Q: What does ML-r²SCAN with hybrid band edges give for a film of a-Zr0.9Ga0.1O1.95 on 4H-SiC (remark: a learned potential made the glass; this method failed a lab check)?
A: The conduction-band edge of Zr0.9Ga0.1O1.95 above that of 4H-SiC is 0.37 eV.

Task: estimate the ML-r²SCAN with hybrid band edges result for a film of a-Ti2Y2O7 on GaN (remark: a learned potential made the glass; this method failed a lab check).
Answer: conduction-band edge of Ti2Y2O7 above that of GaN 1.06 eV

Q: What does ML-r²SCAN with hybrid band edges give for a film of a-La0.8P0.2O1.7 on 4H-SiC (remark: a learned potential made the glass; this method failed a lab check)?
A: The conduction-band edge of La0.8P0.2O1.7 above that of 4H-SiC is 1.13 eV.

Task: estimate the ML-r²SCAN with hybrid band edges result for a film of a-Nb0.8Y0.2O2.3 on MoS2 monolayer (remark: a learned potential made the glass; this method failed a lab check).
Answer: conduction-band edge of Nb0.8Y0.2O2.3 above that of MoS2 0.77 eV

Q: What does ML-r²SCAN with hybrid band edges give for amorphous Si0.9Lu0.1O1.95 on InGaAs2 (remark: a learned potential made the glass; this method failed a lab check)?
A: The conduction-band edge of Si0.9Lu0.1O1.95 above that of InGaAs2 is 4.43 eV.

Q: What does ML-r²SCAN with hybrid band edges give for amorphous Dy0.8Al0.2O1.5 on 4H-SiC (remark: a learned potential made the glass; this method failed a lab check; 4f levels left out)?
A: The conduction-band edge of Dy0.8Al0.2O1.5 above that of 4H-SiC is 0.20 eV.

Q: What does ML-r²SCAN with hybrid band edges give for a film of a-Ta0.6Ti0.4O2.3 on SiGe (remark: a learned potential made the glass; this method failed a lab check)?
A: The conduction-band edge of Ta0.6Ti0.4O2.3 above that of SiGe is 0.74 eV.

Task: estimate the ML-r²SCAN with hybrid band edges result for a film of a-Ga0.7B0.3O1.5 on GaN (remark: a learned potential made the glass; this method failed a lab check).
Answer: conduction-band edge of Ga0.7B0.3O1.5 above that of GaN 1.27 eV

Task: estimate the ML-r²SCAN with hybrid band edges result for amorphous Nd0.6Zr0.4O1.03N0.44 on SiGe (remark: a learned potential made the glass; this method failed a lab check; 4f levels left out).
Answer: conduction-band edge of Nd0.6Zr0.4O1.03N0.44 above that of SiGe 1.42 eV

Task: estimate the ML-r²SCAN with hybrid band edges result for a film of a-Nb0.7Y0.3O2.2 on GaN (remark: a learned potential made the glass; this method failed a lab check).
Answer: conduction-band edge of Nb0.7Y0.3O2.2 above that of GaN 1.00 eV

Q: What does ML-r²SCAN with hybrid band edges give for a film of a-Si0.9Zn0.1O1.9 on SiGe3 (remark: a learned potential made the glass; this method failed a lab check)?
A: The conduction-band edge of Si0.9Zn0.1O1.9 above that of SiGe3 is 3.43 eV.

Task: estimate the ML-r²SCAN with hybrid band edges result for amorphous Dy0.6Zr0.4O1.7 on Si (remark: a learned potential made the glass; this method failed a lab check; 4f levels left out).
Answer: conduction-band edge of Dy0.6Zr0.4O1.7 above that of Si 1.55 eV